Estimates for ideal, clean interfaces

{"formula": "Al3Sc (111)/Ru-terminated RuSi (111)", "xc": "ML-estimated r2SCAN+rVV10", "remark": "this method has passed no lab check, and failed one on pairs that react", "ideal work of separation (W_sep) [J/m²]": 3.68}
{"formula": "cubic RuAl (100) on tetragonal LaCuOS (101)", "xc": "ML-estimated r2SCAN+rVV10", "remark": "this method failed a lab check: work of separation", "separation work [J/m²]": 2.34}
{"formula": "orthorhombic Pt3Ge2 (100) on TaN (11-20) (P-6m2)", "xc": "ML-estimated r2SCAN+rVV10", "separation work [J/m²]": 3.29}
{"formula": "V (110)/Sb2O3 (100)", "xc": "ML-estimated r2SCAN+rVV10", "remark": "this method failed a lab check: a work of adhesion's change between two substrates", "ideal work of separation (W_sep) [J/m²]": 1.06}
{"formula": "Fm-3m Co2FeSi(110) on Fm-3m CaF2(110)", "xc": "ML-estimated r2SCAN+rVV10", "remark": "this method failed a lab check: work of separation", "separation work [J/m²]": 1.18}
{"formula": "orthorhombic Pb2OClF (111) on cubic LiBr (110)", "xc": "ML-estimated r2SCAN+rVV10", "separation work [J/m²]": 0.48}
{"formula": "In (101)/corundum-structured Al2O3 (11−20)", "xc": "ML-estimated r2SCAN+rVV10", "remark": "this method failed a lab check: a work of adhesion's change between two substrates", "ideal work of separation (W_sep) [J/m²]": 0.6}
{"formula": "Pm-3m ScPd3(100) on Fm-3m LaS(100)", "xc": "ML-estimated r2SCAN+rVV10", "separation work [J/m²]": 2.42}
{"formula": "trigonal Ti6O (10-10) on hexagonal TaSi2 (10-11)", "xc": "ML-estimated r2SCAN+rVV10", "separation work [J/m²]": 4.73}
{"formula": "cubic NdS (100) on cubic ScF3 (100)", "xc": "ML-estimated r2SCAN+rVV10", "remark": "this method failed a lab check: work of separation", "separation work [J/m²]": 0.97}
{"formula": "I4/mmm Rb2HgO2(001) on C2/m Gd3BiO3(20-1)", "xc": "ML-estimated r2SCAN+rVV10", "separation work [J/m²]": 1.25}
{"formula": "P42/mnm IrO2(110) on Fm-3m CaO(100)", "xc": "ML-estimated r2SCAN+rVV10", "remark": "this method failed a lab check: work of separation", "separation work [J/m²]": 0.99}
{"formula": "cubic ScNi2 (111) on tetragonal TaO2 (100)", "xc": "ML-estimated r2SCAN+rVV10", "separation work [J/m²]": 2.61}
{"formula": "hexagonal VB2 (10-11) on tetragonal TiAl (110)", "xc": "ML-estimated r2SCAN+rVV10", "separation work [J/m²]": 3.66}
{"formula": "K (110)/RuB2 (210)", "xc": "ML-estimated r2SCAN+rVV10", "remark": "this method has passed no lab check, and failed one on pairs that react", "ideal work of separation (W_sep) [J/m²]": 1.35}
{"formula": "rhombohedral RbLaSe2 (10-14) on cubic PbSe (110)", "xc": "ML-estimated r2SCAN+rVV10", "separation work [J/m²]": 0.53}